Compound, Theory, Remark, Static k value
a-Zr16.7Nb14.2O69, ML-r2SCAN, a learned potential made the glass, 23.5
a-Ta23.2Mg9.5O67.4, ML-r2SCAN, a learned potential made the glass, 16.6
"a-CoSiN (atomic ratio Co:Si:N = 17:72:11, 2.588 g/cc)", ML-r2SCAN, a learned potential made the glass, 18.7
amorphous In23S33Se44, ML-r2SCAN, a learned potential made the glass, 14.1
a-Si11.3Al10.2B10.6In5.7O62.3, ML-r2SCAN, a learned potential made the glass, 6.27
amorphous Hf48La36Ti16 oxide, ML-r2SCAN, a learned potential made the glass, 22.1
a-Si17.5Ti6.9Nb5.3Al3.3O67, ML-r2SCAN, a learned potential made the glass, 7.6
a-Ti20.7Hf5.7Zr5.3Si1.7O66.7, ML-r2SCAN, a learned potential made the glass, 24.7
amorphous Hf57In43 oxide, ML-r2SCAN, a learned potential made the glass, 18.1
a-AgSnGe (atomic ratio Ag:Sn:Ge = 22:13:65), ML-r2SCAN, a learned potential made the glass, 28.1
amorphous Ga40Zr20P7Se33, ML-r2SCAN, a learned potential made the glass, 19.1
a-Hf23.5Ba9.7Ta2.9O63.9, ML-r2SCAN, a learned potential made the glass, 16.5